Machine-learning estimates, not calculations

ML-estimated r2SCAN+rVV10 predicts that α-Mg$_3$Sb$_2$(0001) grown on TiO$_2$(112) (I4$_1$/amd) has a separation work of 0.9 J/m^2. ML-estimated r2SCAN+rVV10 predicts that L21 Co$_2$FeAl(100) grown on orthorhombic FeB(001) has a separation work of 4.4 J/m^2. ML-estimated r2SCAN+rVV10 predicts that tetragonal Nb$_5$Ge$_3$(101) grown on cubic TbHg(110) has a separation work of 2.7 J/m^2. ML-estimated r2SCAN+rVV10 gives Fm-3m Co2MnGe(111) on P63/mmc Dy(0001) a separation work of 3.7 J/m^2. ML-estimated r2SCAN+rVV10 predicts that Pt(111) on LaB6(111) (calcium hexaboride structure) (remark: this method has passed no lab check, and failed one on pairs that react) has an ideal work of separation (W$_{sep}$) of 3.3 J/m^2. ML-estimated r2SCAN+rVV10 gives Re(0001) on NaF(001) (rock salt structure) (remark: this method failed a lab check: a work of adhesion's change between two substrates) an ideal work of separation (W$_{sep}$) of 0.4 J/m^2. ML-estimated r2SCAN+rVV10 gives orthorhombic VB(111) grown on orthorhombic HfSi(210) a separation work of 3.5 J/m^2. ML-estimated r2SCAN+rVV10 gives cubic ZrRu(100) grown on layered antiperovskite Na$_4$OI$_2$(001) (remark: this method failed a lab check: work of separation) a separation work of 1 J/m^2. ML-estimated r2SCAN+rVV10 predicts that hexagonal Cd(0001) grown on AlB2-type YSi$_2$(10-10) has a separation work of 1 J/m^2. ML-estimated r2SCAN+rVV10 gives Fm-3m Rh(111) on I41md NbAs(101) a separation work of 4.1 J/m^2. ML-estimated r2SCAN+rVV10 gives CoAl(110) on Y2SiO5(001) (X2 oxyorthosilicate structure) (remark: this method failed a lab check: a work of adhesion's change between two substrates) an ideal work of separation (W$_{sep}$) of 1.1 J/m^2. ML-estimated r2SCAN+rVV10 gives monoclinic ZrTe$_3$(001) grown on orthorhombic SrSnO$_3$(001) (remark: this method failed a lab check: work of separation) a separation work of 0.4 J/m^2. ML-estimated r2SCAN+rVV10 predicts that orthorhombic SrSn(001) grown on cubic SrMg(111) has a separation work of 1.2 J/m^2. ML-estimated r2SCAN+rVV10 gives rhombohedral LaCuO$_3$(01-12) grown on tetragonal ZnSiAs$_2$(100) (remark: this method failed a lab check: work of separation) a separation work of 2.3 J/m^2. ML-estimated r2SCAN+rVV10 gives Pm-3m CsPbF3(100) on I-42d SiO2(100) a separation work of 1 J/m^2. ML-estimated r2SCAN+rVV10 predicts that hexagonal YGa$_2$(11-20) grown on hexagonal CaAgAs(10-10) (remark: this method failed a lab check: work of separation) has a separation work of 2.3 J/m^2. ML-estimated r2SCAN+rVV10 predicts that orthorhombic Y$_3$Ge$_5$(010) grown on cubic BaMoO$_3$(100) has a separation work of 2.1 J/m^2. ML-estimated r2SCAN+rVV10 gives the interface between Mg(0001) and GaN(10−10) (wurtzite structure) (remark: this method failed its lab check) an ideal work of separation (W$_{sep}$) of 1.6 J/m^2. ML-estimated r2SCAN+rVV10 gives cubic Ir(110) grown on rhombohedral Pt$_3$Te$_4$(0001) a separation work of 2.4 J/m^2. ML-estimated r2SCAN+rVV10 gives Fm-3m ScSb(100) on R-3c Zr3O(0001) a separation work of 2.7 J/m^2. ML-estimated r2SCAN+rVV10 predicts that hexagonal Ta$_3$AlC$_2$(0001) grown on hexagonal ScTe(10-10) has a separation work of 1.6 J/m^2. ML-estimated r2SCAN+rVV10 gives P6/mmm NdGa2(10-11) on Fm-3m Cu(111) a separation work of 2.5 J/m^2. ML-estimated r2SCAN+rVV10 gives marcasite-type NiSb$_2$(010) grown on monoclinic Nb$_6$C$_5$(11-1) a separation work of 2.3 J/m^2. ML-estimated r2SCAN+rVV10 gives cubic V$_3$Sn(100) grown on trigonal GaAsO$_4$(01-12) (remark: this method failed a lab check: work of separation) a separation work of 2 J/m^2. ML-estimated r2SCAN+rVV10 predicts that orthorhombic NdGaO$_3$(110) grown on trigonal Rb$_2$PtC$_2$(11-20) has a separation work of 1.3 J/m^2. ML-estimated r2SCAN+rVV10 gives P63/mmc Ti2InN(0001) on Fd-3m LaRh2(110) a separation work of 4.3 J/m^2. ML-estimated r2SCAN+rVV10 gives Au(001) on BN(0001) (layered boron nitride structure) (remark: this method failed its lab check) an ideal work of separation (W$_{sep}$) of 0.5 J/m^2. ML-estimated r2SCAN+rVV10 predicts that Fm-3m TaC(100) on P4/nmm PaAs2(001) has a separation work of 1.1 J/m^2. ML-estimated r2SCAN+rVV10 predicts that fluorite-type PrH$_2$(110) grown on stannite Ag$_2$ZnSnS$_4$(001) (remark: this method failed a lab check: work of separation) has a separation work of 1.5 J/m^2. ML-estimated r2SCAN+rVV10 gives cubic Ir(111) grown on tetragonal FeNi(100) a separation work of 5.1 J/m^2. ML-estimated r2SCAN+rVV10 predicts that rhombohedral PdCoO$_2$(0001) grown on cubic CoAl(100) has a separation work of 5.1 J/m^2. ML-estimated r2SCAN+rVV10 predicts that AlB2-type YSi$_2$(10-11) grown on rhombohedral KBrO$_3$(11-20) (remark: this method failed a lab check: work of separation) has a separation work of 2.3 J/m^2.